Surrogate-model predictions

[ML-estimated r2SCAN+rVV10] lead (111)–ζ-Fe2N-type ditungsten carbide (111) interface (remark: this method has passed no lab check, and failed one on pairs that react): work of separation = 2 J/m²
[ML-estimated r2SCAN+rVV10] Fm-3m ThP(100) on P6/mmm BaAg5(0001): work of separation = 1.5 J/m²
[ML-estimated r2SCAN+rVV10] AgMg (110)–andalusite-type Al2SiO5 (001) interface (remark: this method failed a lab check: a work of adhesion's change between two substrates): work of separation = 1.1 J/m²
[ML-estimated r2SCAN+rVV10] Fm-3m tantalum carbide (100)/I-4 CZTSe (100) interface (remark: this method failed a lab check: work of separation): work of separation = 0.9 J/m²
[ML-estimated r2SCAN+rVV10] Pm-3m HoTl (110)/Cmcm dysprosium chloride (021) interface (remark: this method failed a lab check: work of separation): work of separation = 1.1 J/m²
[ML-estimated r2SCAN+rVV10] Pm-3m YAg (100)/P3_121 tellurium (10-10) interface (remark: this method failed a lab check: work of separation): work of separation = 3.2 J/m²
[ML-estimated r2SCAN+rVV10] Pnma platinum silicide (011)/F-43m zinc selenide (110) interface (remark: this method failed a lab check: work of separation): work of separation = 0.9 J/m²
[ML-estimated r2SCAN+rVV10] Fd-3m YNi2(100) on P63/mmc Ta2GaC(0001): work of separation = 4.2 J/m²
[ML-estimated r2SCAN+rVV10] iridium (001)–Ta-terminated 211 MAX-type Ta2AlC (0001) interface (remark: this method has passed no lab check, and failed one on pairs that react): work of separation = 7.1 J/m²
[ML-estimated r2SCAN+rVV10] Fm-3m PaAs(100) on P-3m1 La2O3(0001) (remark: this method failed a lab check: work of separation): work of separation = 1.6 J/m²
[ML-estimated r2SCAN+rVV10] Pm-3m SrTl (100)/F-43m cadmium selenide (100) interface (remark: this method failed a lab check: work of separation): work of separation = 1.9 J/m²
[ML-estimated r2SCAN+rVV10] R-3m AgScO2 (01-12)/P2_13 iron monosilicide (100) interface: work of separation = 1.9 J/m²
[ML-estimated r2SCAN+rVV10] P-6m2 molybdenum phosphide (0001)/Imm2 SrSi6N8 (110) interface (remark: this method failed a lab check: work of separation): work of separation = 3.9 J/m²
[ML-estimated r2SCAN+rVV10] Fd-3m NdMg2 (111)/Pm-3n Nb3Pt (111) interface: work of separation = 3.2 J/m²
[ML-estimated r2SCAN+rVV10] Fm-3m potassium hexachloroplatinate (111)/R-3m barium hexafluorosilicate (11-20) interface: work of separation = 0.3 J/m²
[ML-estimated r2SCAN+rVV10] lead (001)–boron nitride (110) (zinc blende type) interface (remark: this method failed its lab check): work of separation = 0.6 J/m²
[ML-estimated r2SCAN+rVV10] I4/mmm HfH2(112) on Pnna SnWO4(010) (remark: this method failed a lab check: work of separation): work of separation = 1.5 J/m²
[ML-estimated r2SCAN+rVV10] Cmc21 WP2(010) on P42/nmc HfO2(101) (remark: this method failed a lab check: work of separation): work of separation = 0.8 J/m²
[ML-estimated r2SCAN+rVV10] Fd-3m YNi2 (111)/Fd-3m LaPt2 (111) interface: work of separation = 3.2 J/m²
[ML-estimated r2SCAN+rVV10] Fm-3m potassium oxide (110)/P-4m2 Si3Ge (112) [diamond structure (110)] interface: work of separation = 1.7 J/m²
[ML-estimated r2SCAN+rVV10] R-3c nickel carbide (01-12)/F-43m aluminum arsenide (110) interface (remark: this method failed a lab check: work of separation): work of separation = 2.7 J/m²
[ML-estimated r2SCAN+rVV10] F-43m boron nitride (110)/R-3m KDyS2 (0001) interface: work of separation = 0.3 J/m²
[ML-estimated r2SCAN+rVV10] F-43m zinc selenide (110)/I-42d copper indium sulfide (101) interface: work of separation = 0.4 J/m²
[ML-estimated r2SCAN+rVV10] Pm-3m YPt3(110) on Pm-3m NdB6(111): work of separation = 3.2 J/m²